ML-DD-RSH-CAM predicts that Lu on Mg's site in Lu2Mg3O6 [P2/m] (remark: further charges may be stable) has a (1-/0) charge transition level above the VBM of 6.78 eV. ML-r2SCAN+rVV10 with HSE06 band edges gives N on Te's site in Zn2TeSe [I-42d] (remark: further charges may be stable) a (1-/0) charge transition level above the VBM of 0.05 eV. ML-r2SCAN with HSE06 band edges gives the point defect V_Ag in tetragonal La2Ag2O2TeS [No. 99] (remark: further charges may be stable) a (1-/0) charge transition level above the VBM of 0.00 eV. ML-r2SCAN+rVV10 with HSE06 band edges gives the point defect N_Te in monoclinic Zn3Te2S [No. 4] (remark: further charges may be stable) a (1-/0) charge transition level above the VBM of 0.06 eV.